{"compound": "hexagonal HfMnP", "space_group": "#187", "method": "ML-DFT-r2SCAN", "C13 [GPa]": 87}
{"compound": "orthorhombic Pt5In2Al", "space_group": "#65", "method": "ML-DFT-r2SCAN", "C13 [GPa]": 158}
{"compound": "tetragonal Na8N2Te", "space_group": "#109", "method": "ML-DFT-r2SCAN", "C13 [GPa]": 14}
{"compound": "monoclinic Ba7LiNb7AuO30", "space_group": "#5", "method": "ML-r²SCAN+U", "C13 [GPa]": 61}
{"compound": "monoclinic Ca2MgSbO6", "space_group": "#14", "method": "ML-DFT-r2SCAN", "C13 [GPa]": 89}
{"compound": "triclinic Mn8Pd7PtAu16", "space_group": "#2", "method": "ML-DFT-r2SCAN", "C13 [GPa]": 119}
{"compound": "trigonal Hf3VGa9N8", "space_group": "#156", "method": "ML-DFT-r2SCAN", "C13 [GPa]": 80}
{"compound": "Pb4HfTi3O12", "space_group": "I4mm", "method": "ML-DFT-r2SCAN", "C13 [GPa]": 50}
{"compound": "hexagonal Zr2AuPt3", "space_group": "#194", "method": "ML-DFT-r2SCAN", "C13 [GPa]": 127}
{"compound": "monoclinic Sr6Rh2Au", "space_group": "#14", "method": "ML-DFT-r2SCAN", "C13 [GPa]": 19}
{"compound": "tetragonal La2AgAu4Ga3", "space_group": "#115", "method": "ML-DFT-r2SCAN", "C13 [GPa]": 91}
{"compound": "tetragonal Ca3TlGa3Sn4Rh", "space_group": "#119", "method": "ML-DFT-r2SCAN", "C13 [GPa]": 44}